Output of a DFT surrogate:

Task: estimate the ML-HSEsol result for CsAlH4 [Pnma].
Answer: formation enthalpy -0.25 eV per atom